Estimated by a model fitted to DFT

| Formula | Method | Remark | Interfacial work of separation [J/m^2] |
|---|---|---|---|
| BaSe(100) (Fm-3m) with a KF(100) (Fm-3m) overlayer | ML-estimated r2SCAN+rVV10 | - | 0.3 |
| Er2O2Se(0001) (P-3m1) with a Nb3Sn(111) (Pm-3n) overlayer | ML-estimated r2SCAN+rVV10 | this method failed a lab check: work of separation | 2 |
| Ag(111) (Fm-3m) with a SrMg(111) (Pm-3m) overlayer | ML-estimated r2SCAN+rVV10 | - | 1.7 |
| LaGaO3(110) (Pnma) with a V2AlC(0001) (P63/mmc) overlayer | ML-estimated r2SCAN+rVV10 | this method failed a lab check: work of separation | 3 |
| C2/m TaSb2(10-1) on Fm-3m Ir(111) | ML-estimated r2SCAN+rVV10 | - | 2.6 |
| ZnF2(100) (P42/mnm) with an YSi2(001) (I41/amd) overlayer | ML-estimated r2SCAN+rVV10 | this method failed a lab check: work of separation | 0.5 |
| AgCu2PS4(010) (Pmn21) with an Ag2ZnSiS4(010) (Pc) overlayer | ML-estimated r2SCAN+rVV10 | - | 0.6 |
| YSF(0001) (P63/mmc) with a SnF4(001) (I4/mmm) overlayer | ML-estimated r2SCAN+rVV10 | - | 0.4 |
| InGaO3(0001) (P63/mmc) with a TmIn3(111) (Pm-3m) overlayer | ML-estimated r2SCAN+rVV10 | this method failed a lab check: work of separation | 1.7 |
| CsGeI3(11-20) (R3m) with a TaS3(10-1) (P21/m) overlayer | ML-estimated r2SCAN+rVV10 | this method failed a lab check: work of separation | 0.2 |
| Pnma PtSi(100) on P63/mmc Cd(0001) | ML-estimated r2SCAN+rVV10 | - | 1.8 |
| TiB2(0001) (P6/mmm) with a ZrRh3(110) (Pm-3m) overlayer | ML-estimated r2SCAN+rVV10 | - | 5.9 |